compound  symmetry  system  method  remark  result
Ce₂SO₂  P-3m1  -  ML-r2SCAN and HSE06  -  total (electronic + ionic) dielectric constant 18.5
La₂YTa₂Nb₃W₄O₁₈  C2/c  -  ML-r2SCAN  -  E_form -2.75 eV/atom
Mg4AlGa7Se16  P-421c  -  ML-G0W0 with spin-orbit coupling  -  estimated bandgap 2.64 eV
scandium(III) sulfide (Sc₂S₃)  Fddd  Ni_Sc  ML-r2SCAN with HSE06 band edges  further charges may be stable  transition level ε(+/0) measured from the VBM 0.43 eV
ordered MgTe₀.₇₅S₀.₂₅  Pmn2₁  N_S  ML-HSE06  further charges may be stable  transition level ε(0/-) measured from the VBM 0.48 eV
Ni₄Ir(101) surface  I4/m  -  ML-r2SCAN+rVV10  -  work function Φ 4.65 eV
Cr₄RuPt  F-43m  -  ML-r2SCAN  -  estimated bandgap 0.00 eV
film of Al₃Sc(111) on SnO₂(101)  -  -  ML-r2SCAN+rVV10  this method failed a lab check  ideal work of separation 2.95 J/m^2
Li₃GaO₃  C222₁  -  ML-r2SCAN  -  B0 89 GPa
film of Na(110) on SrMoO₄(001)  -  -  ML-r2SCAN+rVV10 with HSE06 band edges  -  n-type barrier height 0.31 eV
Rh₂Nb₄AlSi(01-15) surface  R-3m  -  ML-r2SCAN  -  surface energy γ 2.13 J/m^2
Si₀.₆₃Al₀.₃La₀.₀₇O₀.₉₈₄N₀.₅₅₄ glass  -  -  an ML model of a learned potential  -  density (d) 3.09 g/cm3
Ra3Mo2O9  R-3c  (02-21) surface, from the bulk band edges  ML-HSE06  -  ionisation energy 6.99 eV
Ti₃BC₂(010) surface  Cmcm  -  ML-r2SCAN  -  surface energy γ 2.03 J/m^2
a-Al₂O₃/Si interface  -  -  ML-r2SCAN  a learned potential made the glass; this method failed a lab check  Φm,eff 3.90 eV
BaTeS₃(100) surface  Pnma  from the bulk band edges  ML-HSE06  -  ionisation energy 5.46 eV
LuZr₂C₃  Immm  neutral V_C, C-rich  ML-r2SCAN  -  E_form -0.06 eV
Am₇As₃Se₆  P-31m  -  ML-r2SCAN  -  E_form -1.68 eV/atom
Cu₂Ta₃O₅N₃  Pm  -  ML-PBEsol  -  B0 195 GPa
La₂Pd₄AuSb₃  P-4m2  -  ML-r2SCAN  -  estimated bandgap 0.00 eV
interface of InAs with Si₀.₁₈₇₅Ge₀.₇₅Sn₀.₀₆₂₅ grown on GaAs(110)  -  -  ML-HSE06+SOC  this method failed a lab check  VBO (first layer − the second layer) -0.11 eV
film of Pb(001) on Hf-terminated HfB₂(0001)  -  -  ML-r2SCAN+rVV10  this method failed a lab check  ideal work of separation 2.52 J/m^2
TiCoAl  P-62m  -  ML-r2SCAN  -  bare plasma frequency ωpl 1.98 eV
hafnium diselenide (HfSe₂)  R-3m  (0001) slab, from the bulk band edges  ML-r2SCAN+rVV10  -  ionisation energy 5.87 eV